Machine-learning estimates, not calculations

full-Heusler Co₂MnAl(111) grown on full-Heusler Co₂MnGe(111) by ML-r2SCAN+rVV10 -> work of separation W_sep 6 J/m2
Fm-3m HoTe(100) on Fm-3m LaBi(100) by ML-r2SCAN+rVV10 -> work of separation W_sep 0.75 J/m2
cubic Ti₂C(100) grown on rhombohedral Ni₃Se₂(01-12) by ML-r2SCAN+rVV10 -> work of separation W_sep 2.48 J/m2
CsCl-type TiRe(100) grown on tetragonal GeO₂(100) by ML-r2SCAN+rVV10 (remark: this method failed a lab check: work of separation) -> work of separation W_sep 2.78 J/m2
B1 NdS(100) grown on tetragonal MoSi₂(110) by ML-r2SCAN+rVV10 -> work of separation W_sep 1.76 J/m2
hexagonal LaCu₂(0001) grown on orthorhombic YSi(010) by ML-r2SCAN+rVV10 -> work of separation W_sep 2.53 J/m2
full-Heusler Co₂MnSn(110) grown on cubic CaS(100) by ML-r2SCAN+rVV10 (remark: this method failed a lab check: work of separation) -> work of separation W_sep 0.87 J/m2
cubic HfN(100) grown on cubic Cu₃Au(110) by ML-r2SCAN+rVV10 -> work of separation W_sep 2.38 J/m2
cubic CuBr(100) grown on cubic AgCl(110) by ML-r2SCAN+rVV10 -> work of separation W_sep 0.57 J/m2
anti-K2NiF4-type Ca₄Bi₂O(001) grown on cubic PbS(100) by ML-r2SCAN+rVV10 -> work of separation W_sep 0.58 J/m2
B1 TbTe(100) grown on cubic TmAu(100) by ML-r2SCAN+rVV10 -> work of separation W_sep 1.53 J/m2
Fm-3m LaMg3(111) on C2/m Nb2Se(100) by ML-r2SCAN+rVV10 -> work of separation W_sep 1.72 J/m2
hexagonal Zn(0001) grown on rhombohedral Al₂O₃(0001) by ML-r2SCAN+rVV10 (remark: this method failed a lab check: work of separation) -> work of separation W_sep 0.85 J/m2
antiferroelectric PbZrO₃(001) grown on defect chalcopyrite ZnAl₂Te₄(100) by ML-r2SCAN+rVV10 -> work of separation W_sep 0.35 J/m2
CrB-type TaB(010) grown on monoclinic Hf₂Te(001) by ML-r2SCAN+rVV10 -> work of separation W_sep 2.6 J/m2
β-Co(111) grown on rhombohedral Ni₃C(01-12) by ML-r2SCAN+rVV10 -> work of separation W_sep 3.79 J/m2
cubic ScAl₃(100) grown on cubic V₃Si(100) by ML-r2SCAN+rVV10 -> work of separation W_sep 3.72 J/m2
β-DyH₂(111) grown on rosiaite-type PbSb₂O₆(11-20) by ML-r2SCAN+rVV10 (remark: this method failed a lab check: work of separation) -> work of separation W_sep 2.87 J/m2
Pm-3m ScPt(110) on I41/amd ScVO4(101) by ML-r2SCAN+rVV10 (remark: this method failed a lab check: work of separation) -> work of separation W_sep 1.94 J/m2
body-centered cubic W(100) grown on orthorhombic perovskite SrNbO₃(010) by ML-r2SCAN+rVV10 -> work of separation W_sep 3.16 J/m2
monoclinic Ni₃Sn₄(100) grown on hexagonal ZnO(10-10) by ML-r2SCAN+rVV10 (remark: this method failed a lab check: work of separation) -> work of separation W_sep 1.81 J/m2
CsCl-type TiTc(110) grown on tetragonal Ta₂Se(001) by ML-r2SCAN+rVV10 -> work of separation W_sep 1.69 J/m2
L12 ScRh₃(111) grown on cubic Mg₂Sn(111) by ML-r2SCAN+rVV10 (remark: this method failed a lab check: work of separation) -> work of separation W_sep 2.19 J/m2
lithiophosphate-structured Li₃PO₄(010) covered by Rh(111) by ML-r2SCAN+rVV10 (remark: this method failed a lab check: a work of adhesion's change between two substrates) -> work of separation W_sep 0.8 J/m2